MnZrO3 (P21/m, monoclinic) was studied in ML-r²SCAN+rVV10, where its stiffness coefficient c66 equals 60 GPa.

Within ML-r2SCAN, Sr2Au3 (Cmce, orthorhombic) is found to have a stiffness coefficient c66 of 21 GPa.

ordered LaSn0.5Ge0.5 (P4/mbm, tetragonal) was studied in ML-r²SCAN+rVV10, where its stiffness coefficient c66 equals 42 GPa.

CdNiO2 (P4/mmm, tetragonal) was studied in ML-r²SCAN+U, where its stiffness coefficient c66 equals 82 GPa.